Surrogate-model predictions

{"formula": "hexagonal MnTe(10-10) deposited on cubic LaAlO₃(110)", "xc": "surrogate r2SCAN+rVV10", "work of separation [J/m²]": 0.5}
{"formula": "tetragonal Pt₃Ge(101) deposited on orthorhombic SrCaSi(001)", "xc": "surrogate r2SCAN+rVV10", "remark": "this method failed a lab check: work of separation", "work of separation [J/m²]": 2.7}